{"compound": "LaRhO3", "space_group": "Pnma, no. 62", "system": "hydrogen interstitial defect (H_i)", "method": "ML-DFT-HSE06", "remark": "further charges may be stable", "charge-state transition level (+1/0) referenced to the VBM [eV]": 1.78}